Machine-learning estimates, not calculations

the Mg$_{2}$GeO$_{4}$(110) (Fd$\bar{3}$m)/AlAs(110) (F$\bar{4}$3m) interface was studied in ML-predicted r2SCAN+rVV10, where its work of separation equals 2.3 J/m².

Within ML-predicted r2SCAN+rVV10, the Cr$_{3}$Si(110) (Pm$\bar{3}$n)/BaAg$_{2}$(011) (Imma) interface is found to have a work of separation of 2.3 J/m².

Within ML-predicted r2SCAN+rVV10, the AlSb(111)B (F$\bar{4}$3m)/Al$_{5}$C$_{3}$N(0001) (P6$_{3}$/mmc) interface is found to have a work of separation of 0.8 J/m².

Within ML-predicted r2SCAN+rVV10, the Pd$_{2}$B(110) (Pnnm)/Tb(0001) (P6$_{3}$/mmc) interface is found to have a work of separation of 3.7 J/m².

Within ML-predicted r2SCAN+rVV10, Pt(001) on top of WO$_{2}$(111) (remark: this method has passed no lab check, and failed one on pairs that react) is found to have a work of separation of 2.2 J/m².

the K$_{3}$Sb(0001) (P6$_{3}$/mmc)/BaMg$_{2}$Sb$_{2}$(0001) (P$\bar{3}$m1) interface was studied in ML-predicted r2SCAN+rVV10, where its work of separation equals 0.6 J/m².

Within ML-predicted r2SCAN+rVV10, the C(0001) (P6$_{3}$/mmc)/Ca(111) (Fm$\bar{3}$m) interface is found to have a work of separation of 1.2 J/m².

Within ML-predicted r2SCAN+rVV10, Pnnm Zr2Se(100) on R-3m PtCoO2(0001) is found to have a work of separation of 4.5 J/m².

Cu(001) on top of rutile-structured SiO$_{2}$(110) was studied in ML-predicted r2SCAN+rVV10 (remark: this method failed a lab check: a work of adhesion's change between two substrates), where its work of separation equals 0.9 J/m².

Within ML-predicted r2SCAN+rVV10, the Zr(0001) (P6$_{3}$/mmc)/CuBr(110) (F$\bar{4}$3m) interface (remark: this method failed a lab check: work of separation) is found to have a work of separation of 2.4 J/m².

Fd-3m ZrW2(100) on P-62m Pd2Si(10-10) was studied in ML-predicted r2SCAN+rVV10, where its work of separation equals 4.5 J/m².

Within ML-predicted r2SCAN+rVV10, P-3m1 Mg3Sb2(0001) on Pnma Sb2Se3(100) is found to have a work of separation of 0.4 J/m².

I222 Ag2BaSnSe4(001) on Pnma GeSe(100) was studied in ML-predicted r2SCAN+rVV10, where its work of separation equals 0.3 J/m².

the Cr$_{3}$C$_{2}$(100) (Pnma)/Fe(110) (Im$\bar{3}$m) interface was studied in ML-predicted r2SCAN+rVV10, where its work of separation equals 5 J/m².

I4/mmm TaNi2(001) on I41/a HfGeO4(001) was studied in ML-predicted r2SCAN+rVV10 (remark: this method failed a lab check: work of separation), where its work of separation equals 1.6 J/m².

Within ML-predicted r2SCAN+rVV10, I41md NbAs(103) on Pnma Cr3C(011) is found to have a work of separation of 3.5 J/m².